{"formula": "Sc8SbAs3S3", "sg": "#6", "xc": "ML-GGA-PBEsol", "ρ(300 K) [μΩ cm]": 49}
{"formula": "Hf6NbTa3Ge2", "sg": "#156", "xc": "ML-r²SCAN", "ρ(300 K) [μΩ cm]": 103}
{"formula": "AlFeGe2", "sg": "#64", "xc": "ML-r²SCAN", "ρ(300 K) [μΩ cm]": 48}
{"formula": "Rb5N6", "sg": "#193", "xc": "ML-r²SCAN", "ρ(300 K) [μΩ cm]": 91}
{"formula": "Ag2In2AlMg15", "sg": "#123", "xc": "ML-r²SCAN", "ρ(300 K) [μΩ cm]": 8.6}
{"formula": "Ru16TaSi15", "sg": "#166", "xc": "ML-r²SCAN", "ρ(300 K) [μΩ cm]": 11.2}
{"formula": "Pt3V", "sg": "#59", "xc": "ML-PBEsol+SOC", "ρ(300 K) [μΩ cm]": 50}
{"formula": "PtPd3IrLa8", "sg": "#166", "xc": "ML-r²SCAN", "ρ(300 K) [μΩ cm]": 76}
{"formula": "Rh2YP2C", "sg": "#139", "xc": "ML-r²SCAN", "ρ(300 K) [μΩ cm]": 52}
{"formula": "Pb5HgRh2K", "sg": "#140", "xc": "ML-PBEsol+SOC", "ρ(300 K) [μΩ cm]": 94}
{"formula": "MgHf2Ti2", "sg": "Cmmm", "xc": "ML-GGA-PBEsol", "ρ(300 K) [μΩ cm]": 72}
{"formula": "La5Nd2Mg3Si2Pd2", "sg": "#187", "xc": "ML-r²SCAN", "ρ(300 K) [μΩ cm]": 171}